Learned estimates of DFT results (not simulated directly):

ML-r2SCAN shifted to the HSE06 gap + spin-orbit coupling gives Tl2AsAuBr6 (space group P-1) an absorption coefficient at 589 nm from direct transitions of 8 per μm.
ML-r²SCAN gives the Sc-Zr-Ir compound ScZr2Ir9 (space group P4/mmm) a universal anisotropy factor A_U of 0.6.
ML-DD-r2SCANH with spin-orbit coupling gives ZnGa2GeN4 (space group Pmn21) an energy by which the lowest direct gap exceeds the band gap with the DD-r2SCANH functional of 0.00 eV.
ML-r2SCAN+rVV10 predicts that LaY4ScP6 (lanthanum yttrium scandium phosphide) (space group F-43m) has a zero-point vibrational energy (ZPVE) of 37 meV per atom.
ML-r2SCAN+rVV10 predicts that C20H20AsF6O4S12 (space group P-1) has an imaginary part of the interband dielectric function at 5 eV of 1.7.
ML-r²SCAN gives Hf3MgMn4N10 (hafnium magnesium manganese nitride) (space group P-6m2) an imaginary part of the interband dielectric function at 1.5 eV of 6.
ML-r2SCAN+U shifted to the HSE06 gap gives SrCoF4 (strontium cobalt fluoride) (space group I41/a) a birefringence Δn at long wavelengths of 0.005.
ML-r²SCAN predicts that YCr4AuC11 (space group P-1) has a R(450 nm) of 39 %.
ML-r²SCAN gives As2Zn4GeSi3 (space group P-4m2) an imaginary part of the interband dielectric function at 1 eV of 6.
ML-r2SCAN+rVV10 predicts that the La-Sr-Pt-Al compound LaSrPtAl (space group R3m) has a volume-normalised absorption cross-section of a small spherical particle in water over 700–1350 nm of 6.8 μm²/μm³.
ML-r²SCAN gives La3Al2 (space group P4/mbm) a density ρ of 5.1 g/cc.
ML-r2SCAN+U and HSE06 gives La2IrCrO6 (lanthanum iridium chromium oxide) (space group P1) a sub-bandgap reflectance of 0.17.
ML-r²SCAN gives La3Pd4Zn4 (space group C2/m) a ρλ along the most favorable axis of 14 ×10⁻¹⁶ Ω m².
ML-r2SCAN+U predicts that Sr2CoMo2O7 (space group P-421m) has an effective mass of holes in the a–b plane of 2.2 mₑ.
ML-r2SCAN+rVV10 predicts that PtSe2 (0001) [P-3m1] on a Ta2InSe (0001) [P63/mmc] substrate has a minimum atom–atom distance between film and substrate of 2.7 Å.
ML-r²SCAN predicts that Hf4Nb8Co4N5 (space group Fd-3m) has an E_coh of 6.7 eV per atom.
ML-r2SCAN+rVV10 shifted to the HSE06 gap gives RaNa2H6 (radium sodium hydride) (space group R3m) a photovoltaic efficiency limit of a 0.5 μm film from direct optical transitions of 0 %.
ML-r2SCAN+rVV10 shifted to the HSE06 gap gives C13H14Te3 (space group P1) a refractive index extrapolated to infinite wavelength of 2.3.
ML-r²SCAN gives Ge3Ru2PdTa3 (space group P-62m) a reflectance at the dip of 49 %.
ML-r2SCAN+U shifted to the HSE06 gap gives AgSb2O6 (space group C2/c) an absorption coefficient at 589 nm from direct transitions of 10 per μm.
ML-r2SCAN, against HSE06's band edges gives C_Te in Na3LiHf2Te6 (sodium lithium hafnium telluride) (space group C2/m) an ionization energy of the deepest defect level, measured from the nearer band edge of 0.44 eV.
ML-r2SCAN+rVV10 shifted to the HSE06 gap predicts that Lu3AlSe6 (lutetium aluminum selenide) (space group Cmc21) has an absorption threshold for vertical transitions at α = 1 μm⁻¹ of 2.9 eV.
ML-r2SCAN shifted to the HSE06 gap predicts that Zn2InIrO6 (space group R3) has a real part of the refractive index for E ∥ c at 589 nm of 2.2.
ML-r²SCAN predicts that ScMn6As3 (space group P6222) has a lowest-energy plasmon of 18 eV.